Learned estimates of DFT results for possibly hypothetical materials

- Ca3Pd4Sn4 (space group Immm): ML-r2SCAN meta-GGA first (lowest) plasmon energy 12.2 eV
- Ta4Al3Zn6GaNi6 (space group P4/mmm): ML-r2SCAN meta-GGA first (lowest) plasmon energy 17.4 eV
- CaCu2AsP (space group I4mm): ML-r2SCAN meta-GGA first (lowest) plasmon energy 16.3 eV
- La3Zn7Ag3Pt5 (space group R-3m): ML-r2SCAN meta-GGA first (lowest) plasmon energy 11.8 eV
- Y2CoNiGa10 (space group P4/mmm): ML-r2SCAN meta-GGA first (lowest) plasmon energy 14.8 eV
- Ti3In3CoGe4Au3 (space group P4/m): ML-r2SCAN meta-GGA first (lowest) plasmon energy 14.3 eV
- Y3Ta2N6 (space group I4/mmm): ML-r2SCAN meta-GGA first (lowest) plasmon energy 1.3 eV
- SrLaAl3 (space group Cmcm): ML-r2SCAN meta-GGA first (lowest) plasmon energy 11.8 eV
- Hf2V3Zn (space group R-3m): ML-r2SCAN meta-GGA first (lowest) plasmon energy 17.2 eV
- Sc7Mn3Cu9Si14As3 (space group I4/mmm): ML-r2SCAN meta-GGA first (lowest) plasmon energy 18.0 eV
- GdMn3Zn3Ga3Si (space group Cmmm): ML-r2SCAN meta-GGA first (lowest) plasmon energy 14.9 eV
- LaYHoO2 (space group I4mm): ML-r2SCAN meta-GGA first (lowest) plasmon energy 5.4 eV